formula; symmetry; functional; index of refraction
BaAl3SiN5; P2221; ML-r²SCAN, of the electrons alone, at long wavelengths; 2.17
Ca3Cd2Ge3W3Se2O26; R-3; ML-r2SCAN; 2.01
Li3WO3N; Pmn21; ML-HSE06; 1.79
BaNb2O6; C2221; ML-r²SCANh, of the electrons alone, at long wavelengths; 2.13
CdBe3S4; P-43m; ML-r²SCAN and r²SCAN+rVV10; 2.25
Mo(PO4)F; C2/m; ML-PBEsol+U; 1.90
SiNF; Cmc21; ML-HSE06; 1.625
In2GeS5; Pna21; ML-PBEsol+U; 2.50
CsLaZnTe3; Cmcm; ML-r²SCAN and r²SCAN+rVV10; 2.42
TlCr3O8; Pnma; ML-HSE06, on the structure from r²SCAN+U, of the electrons alone, at long wavelengths; 2.10
LaTeMoO9; Pm; ML-HSE06; 1.89
Li3CeSb2; P-3m1; ML-r²SCAN and HSE06; 3.52
SnSe; Pnma; ML-r²SCAN and r²SCAN+rVV10; 3.85
Mg2TaVO6; P2221; ML-HSE06, on the structure from r²SCAN+U, of the electrons alone, at long wavelengths; 2.02
Mg3N2; Ia-3; ML-HSE06; 2.17
Mg3BeW3Se13; Pcca; ML-r²SCAN and r²SCAN+rVV10; 2.60